ML-r2SCAN+rVV10 predicts that RuAl (110) in contact with TaN-terminated tungsten carbide-type TaN (10$\bar{1}$1) (remark: this method failed a lab check) has an interfacial work of separation of 3.67 J m-2. ML-r2SCAN meta-GGA gives crystalline Ti$_{3}$MoN$_{4}$ in contact with amorphous HfO$_{2}$ (remark: a learned potential made the glass) an unrelaxed work of adhesion of 1.86 J m-2. ML-r2SCAN with HSE06 band edges gives an Al monovacancy (V$_\text{Al}$) in Zn$_{3}$Al$_{2}$S$_{6}$ in Cm, No. 8 (in the growth that favours it most) (remark: further charges may be stable) a defect formation energy at mid-gap of 1.38 eV. ML-r2SCAN meta-GGA gives crystalline HfNb on amorphous Al2O3 with 2 O/nm² between them (remark: a learned potential made the glass; this method failed a lab check) an effective work function of 3.71 eV. ML-r2SCAN meta-GGA predicts that amorphous Fe72Co16Hf12 (remark: a learned potential made the glass) has an E$_{form}$ of 0.03 eV per atom. ML-r2SCAN+rVV10 with HSE06 band edges predicts that a Pm$\bar{3}$m YZn (110)/I$\bar{4}$ ZnIn$_{2}$Te$_{4}$ (001) stack, lattice match 2 (remark: this method failed a lab check) has a φ$_{Bn}$ of 0.59 eV. ML-HSE06 hybrid DFT predicts that Cu(ClF$_{2}$)$_{2}$ in Cmc2$_{1}$, No. 36 has a predicted E$_{g}$ of 1.54 eV. an ML model of a learned potential gives amorphous Ge80Ti20 oxynitride with 29% N a density ρ of 3.87 g/cm³. ML-r2SCAN+rVV10 with HSE06 band edges predicts that Fm-3m Pd(111) on I-42d ZnGeAs2(100) (remark: this method failed a lab check) has a φ$_{Bn}$ of 0.74 eV. ML-r2SCAN with HSE06's shift predicts that non-crystalline 60.4Al$_{2}$O$_{3}$·28.3La$_{2}$O$_{3}$·11.3SiO$_{2}$ (remark: a learned potential made the glass; this method failed a lab check) has a predicted Tauc optical gap of 6.11 eV. ML-rev-vdW-DF2 gives ZrTeSe in P-3m1 a formation energy of -1.12 eV per atom. ML-r2SCAN meta-GGA gives a (0 0 1)-oriented surface of AgHg$_{2}$GaSe$_{4}$ in I$\bar{4}$2m, No. 121 an ionization energy of 5.52 eV.